All results below come from a machine-learned surrogate that estimates what the named method would give; none is a calculation or measurement. Some random noise has been added.

With exchange and correlation described by ML-hybrid DFT (HSE06), the E<sub>bind</sub> for neutral defects (energy released on pairing) for a beryllium–selenium defect pair (Be<sub>Ce</sub>–Se<sub>O</sub>) in fluorite ceric oxide is about 2.4 eV.
The ML-hybrid DFT (HSE06) result for the binding energy for neutral pair from neutral constituents (energy released on pairing) of the Li-Zn pair (Li_Ga–Zn_Ga) in zinc-blende gallium(III) antimonide (#216) is 0.39 eV.
For a dopant-vacancy complex of composition S3V in Ge with the titanium interstitial attached, the ML-hybrid DFT (HSE06) neutral-interstitial binding energy is about 2.61 eV.
For the arsenic-on-Si substitution where Ga$_2$O$_3$ meets Si$_3$Ge (001) (remark: an idealized interface; a learned potential made the glass), the segregation energy (best interface site versus semiconductor bulk, negative values favour pile-up) expected from ML-DFT (r2SCAN) is about -0.5 eV.
Turning to Pd (111) in contact with VB (111) across an interface containing 5.7e14 atoms/cm² of zirconium (remark: not checked against measurements), the ML-DFT (r2SCAN) relaxed interfacial work of separation amounts to 3.1 J m⁻².
